{"compound": "SrNa4Sn12", "space_group": "Im-3, no. 204", "method": "ML-DFT (r2SCAN)", "E_f [eV atom⁻¹]": -0.20}
{"compound": "Ba0.5Sr0.5TiO3/PbZr0.5Sn0.5O3 on BaSn0.5Ti0.5O3(001)", "method": "an ML model of a dielectric-dependent hybrid + SOC", "remark": "this method failed a lab check", "conduction band offset ΔEc (positive if lower in Ba0.5Sr0.5TiO3) [eV]": 0.59}
{"compound": "monolayer GeSe on Cu(110)", "method": "ML-r²SCAN+rVV10", "unrelaxed separation energy per unit area [J m⁻²]": 1.83}
{"compound": "IrW on top of Al2O3", "method": "ML-DFT (r2SCAN)", "remark": "a learned potential made the glass", "unrelaxed interfacial separation energy per unit area [J m⁻²]": 2.32}
{"compound": "1L MoSi2N4/As(01-12)", "method": "ML-r²SCAN+rVV10 with HSE06 band edges", "remark": "this method failed a lab check", "φBn [eV]": 0.78}
{"compound": "hexagonal Ta2GaC(0001) deposited on tetragonal Ti5Si4(001)", "method": "ML-r²SCAN+rVV10", "remark": "this method failed a lab check", "work of interfacial separation [J m⁻²]": 4.46}
{"compound": "Y2Lu2Zr3O12", "space_group": "P-42_1m, no. 113", "method": "ML-r²SCAN+rVV10", "CBM effective mass [m_0]": 0.85}
{"compound": "Sr3GaAl", "space_group": "Pmmn, no. 59", "method": "ML-PBEsol + SOC", "electron-phonon resistivity at 300 K [micro-ohm cm]": 96}
{"compound": "C2H4N8O2Rb2", "space_group": "P21/c", "system": "Rb migration by the interstitial mechanism, charge: 2, path: the easiest", "method": "ML-HSE06 on a learned potential's paths", "migration barrier [eV]": 0.50}
{"compound": "Zn2(PO4)F", "space_group": "C2/c, no. 15", "method": "ML-DFT (r2SCAN)", "CBM effective mass [m_0]": 0.42}
{"compound": "CsBaP", "space_group": "P4/nmm", "method": "ML-hybrid DFT (HSE06)", "predicted Eg [eV]": 1.45}
{"compound": "CsZr5N6", "space_group": "P-3m1, no. 164", "system": "(0001) face", "method": "ML-RPBE", "ΔE_N (RPBE) [eV]": 1.60}
{"compound": "CsMgAs", "space_group": "P6_3/mmc, no. 194", "system": "(11-24) face", "method": "ML-DFT (r2SCAN)", "E_vac − E_VBM [eV]": 2.90}
{"compound": "Nd2Mg4In3Cu3S13", "space_group": "I-42m, no. 121", "method": "ML-DFT (r2SCAN)", "r2SCAN high-frequency relative permittivity": 6.25}
{"compound": "ZrNbMn", "space_group": "I4mm, no. 107", "method": "ML-DFT (r2SCAN)", "ħω_p [eV]": 4.36}
{"compound": "TiB contact on 6H-SiC(0001)", "method": "ML-DFT (r2SCAN)", "areal energy density of the interface [J m⁻²]": 1.65}
{"compound": "Cd0.6875Zn0.3125Te/CdTe heterostructure, strained to CdTe (001)", "method": "ML-HSE06 + SOC", "remark": "this method failed a lab check", "valence band offset ΔEv (positive if lower in CdTe) [eV]": 0.06}
{"compound": "Cs5H3I2", "space_group": "C2/m, no. 12", "method": "ML-r²SCAN+rVV10", "E_f [eV atom⁻¹]": -0.87}
{"compound": "glassy (La2O3)0.52(In2O3)0.48", "method": "ML-DFT (r2SCAN)", "remark": "a learned potential made the glass", "εs": 20.9}
{"compound": "Ge0.59375Si0.40625/Ge heterostructure, strained to Si (001)", "method": "ML-HSE06 + SOC", "remark": "this method failed a lab check", "conduction band offset ΔEc (positive if lower in Si0.40625Ge0.59375) [eV]": 0.18}
{"compound": "Hf2Ta4C5", "space_group": "C2, no. 5", "method": "ML-DFT (r2SCAN)", "predicted Eg [eV]": 0.00}
{"compound": "Rh3Se8 on Si(110)", "method": "ML-DFT (r2SCAN)", "areal energy density of the interface [J m⁻²]": 0.34}
{"compound": "glassy Ga8Ge16As24Te44Se8", "method": "ML-hybrid DFT (HSE06)", "remark": "a learned potential made the glass", "predicted band gap Eg excluding band-tail states [eV]": 1.46}
{"compound": "La7Y7Al8Ni2", "space_group": "I4_1/amd, no. 141", "method": "ML-DFT (r2SCAN)", "E_f [eV atom⁻¹]": -0.39}
{"compound": "amorphous Mg0.6Ti0.4O1.4 on 4H-SiC", "method": "ML-r²SCAN with hybrid band edges", "remark": "a learned potential made the glass; this method failed a lab check", "conduction band offset ΔEc (positive if lower in 4H-SiC) [eV]": -0.03}
{"compound": "BaZn4Ni11As2O21", "space_group": "P-1, no. 2", "method": "ML-hybrid DFT (HSE06)", "electronic contribution to the dielectric constant": 4.37}
{"compound": "Na8SnGe7O12", "space_group": "R3", "method": "ML-DFT (r2SCAN)", "remark": "without LO-TO splitting", "highest optical phonon frequency at Γ [cm-1]": 748}
{"compound": "Ca4Sb5PPt2Au", "space_group": "P4/nmm", "method": "ML-HSE06 with spin-orbit coupling", "predicted Eg [eV]": 0.00}
{"compound": "glassy As10Sb27Se63", "method": "ML-r²SCAN with HSE06's shift", "remark": "a learned potential made the glass; this method failed a lab check", "predicted E_Tauc [eV]": 1.36}
{"compound": "AlIn2Ga3Te3Se6", "space_group": "P1, no. 1", "method": "ML-r²SCAN+rVV10", "mh [m_0]": 0.86}
{"compound": "Ga0.75In0.25P/Al0.75In0.25P heterostructure, strained to GaAs0.5625P0.4375 (001)", "method": "ML-HSE06 + SOC", "remark": "this method failed a lab check", "conduction band offset ΔEc (positive if lower in In0.25Ga0.75P) [eV]": -0.39}
{"compound": "NaSrCdSnP3", "space_group": "I-42d, no. 122", "method": "ML-DFT (r2SCAN)", "CBM effective mass [m_0]": 0.193}